Machine-learning estimates, not calculations

At the ML-HSE06 level, a complex of W on the Zr site and a Co atom at an interstitial site in Hf0.5Zr0.5O2 in hafnia's polar orthorhombic form, with Hf and Zr in alternate (001) planes (remark: shallow levels aren't counted) shows a position of the +2/+1 level above the VBM of 3.31 eV.
According to estimated HSE06, La on W's site next to P on Se's site in bulk 2H-WSe2 has a binding energy (positive if they attract) (between neutral defects) of 0.88 eV.
At the estimated HSE06 level, a complex of substitutional Ga on the O sublattice and a vacant O site in monoclinic ZrO2 (remark: shallow levels aren't counted) shows a ε(-1/-2) − E_V of 4.67 eV.
At the ML-r2SCAN level, Ge(i), q = +4 in rhombohedral LaAlO3 shows an activation energy for migration of 1.85 eV.
At the ML-predicted HSE06 level, a complex of a Si_S substitution and Y at a W site in 2H-WS2 shows a binding energy (positive if they attract) (between neutral defects) of 0.97 eV.
At the ML-estimated HSE06 level, Ag on Si's site next to interstitial Cu in diamond cubic Si (remark: shallow levels aren't counted) shows a +1/0 level below the conduction band minimum of 0.73 eV.
At the ML-HSE06 level, the As_Zn-F_i complex in ZnTe (space group F-43m) shows a binding energy (positive if they attract) (Fermi level at the valence band's top) of 0.24 eV.
At the ML-predicted HSE06 level, the 1NN complex of Zn substituting for Ti with the Se_O substitutional defect in rutile TiO2 shows a binding energy for Se_O(+4) + Zn_Ti(-2) → Se_O–Zn_Ti(+2) of 1.14 eV.
At the ML-estimated HSE06 level, an extra Mn atom between lattice sites and Se substituting for O side by side in α-Al2O3 shows an equilibrium binding energy at the valence band's top of -2.43 eV.
At the ML-predicted HSE06 level, Co_i with charge +3 in cubic BN shows a diffusion barrier of 3.17 eV.
At the ML-predicted HSE06 level, Li at a Ga site paired with Ti in place of one Ga atom in zinc-blende GaAs (space group F-43m) shows a binding energy in the neutral charge state of 1.04 eV.
At the ML-predicted r2SCAN level, the Sb interstitial [-1] in bixbyite Sc2O3 shows a migration energy of 1.23 eV.
According to estimated HSE06, a vacant O site with a single O atom replacing In as its nearest neighbour in bixbyite In2O3 (space group Ia-3) (remark: shallow levels aren't counted) has a transition level above valence band (+3/+2) of 1.31 eV.
According to ML-estimated HSE06, interstitial C next to interstitial Cr in zinc-blende InP (space group F-43m) has a binding energy (positive if they attract) (C_i(0) + Cr_i(+1) → C_i–Cr_i(+1)) of 1.19 eV.
At the ML-predicted r2SCAN level, Mg_Si + V_Si complex in fluorite-type NiSi2 shows a long-range migration barrier of 1.99 eV.
According to ML-HSE06, interstitial S next to interstitial S in sphalerite (ZnS) has a complex binding energy for total charge +2 of 1.12 eV.
According to surrogate HSE06, the C_O-Co_i pair in monoclinic HfO2 has a pair binding energy (C_O(0) + Co_i(+1) → C_O–Co_i(+1)) of 1.91 eV.
At the ML-predicted HSE06 level, substitutional Si on the Ga sublattice next to a missing N atom in wurtzite GaN (remark: shallow levels aren't counted) shows a location of ε(+2/+1) above the valence band edge of 2.43 eV.
According to surrogate HSE06, the Fe_Si-Li_C complex in 3C-SiC has a binding energy (positive if they attract) (Fe_Si(0) + Li_C(+1) → Fe_Si–Li_C(+1)) of 1.67 eV.
At the estimated HSE06 level, a N_O substitution paired with interstitial F in α-quartz GeO2 (space group P3121) (remark: shallow levels aren't counted) shows a +3/+2 level, VBM-referenced of 0.45 eV.
At the ML-predicted HSE06 level, a nearest-neighbor pair of a lithium atom at an interstitial site and a V_O vacancy in alpha-quartz SiO2 (space group P3221) (remark: shallow levels aren't counted) shows a 0/-1 level, VBM-referenced of 6.63 eV.
At the surrogate HSE06 level, substitutional P on the O site and Ca occupying one Ga site on neighbouring sites in monoclinic Ga2O3 shows a binding energy (positive if they attract) (Ca_Ga(-1) + P_O(+5) → Ca_Ga–P_O(+4)) of 2.36 eV.
At the estimated HSE06 level, Zn on Al's site next to interstitial Be in wurtzite AlN shows a binding energy evaluated at the conduction band's bottom of 0.34 eV.
At the ML-estimated HSE06 level, P on Ge's site next to interstitial Cu in germanium shows a reaction energy gain for P_Ge(+1) + Cu_i(+1) → P_Ge–Cu_i(+2) of -0.31 eV.
At the ML-estimated HSE06 level, the Ti-on-Si substitution paired with the Ga-on-Si substitution at nearest-neighbour distance in Si2N2O (space group Cmc21) (remark: shallow levels aren't counted) shows a -1/-2 level relative to the VBM of 5.24 eV.
According to ML-estimated HSE06, a complex of substitutional C on the O sublattice and W on the Si site in hafnon, HfSiO4 (remark: shallow levels aren't counted) has a transition level above valence band (+1/0) of 2.84 eV.
At the estimated HSE06 level, Ta on Zr's site next to interstitial Cu in zircon (ZrSiO4) shows a binding energy for E_F pinned at the valence band's top of -0.91 eV.
According to ML-estimated HSE06, lithium replacing a copper atom beside arsenic at an oxygen site in cuprite Cu2O (remark: shallow levels aren't counted) has a E(0/-1) − E_VBM of 1.03 eV.
According to ML-estimated HSE06, a Si_Al substitution paired with a Mn interstitial in zinc-blende AlAs (space group F-43m) has a neutral-state association energy of 0.34 eV.
According to ML-predicted r2SCAN, W on the Ti site paired with a Ti vacancy in rock-salt TiC has an activation energy for migration of 5.64 eV.
At the ML-predicted HSE06 level, Nb on the In sublattice in the first coordination shell of Re substituting for Ga in InGaZnO4 (space group P2/m) (an ordered alloy) (remark: shallow levels aren't counted) shows a transition level above valence band (+6/+5) of 1.04 eV.
At the ML-estimated r2SCAN level, Cr(i), q = +2 in C (diamond-cubic) shows a migration barrier of 2.35 eV.